Machine-learning estimates (not calculations)

Zr3C2As(01-11) surface [P-3m1, No. 164] by an ML model of the study of adsorption in HSE06 (starting from r2SCAN's structures) => HSE06-calculated chlorine adsorption energy ΔE_Cl -1.92 eV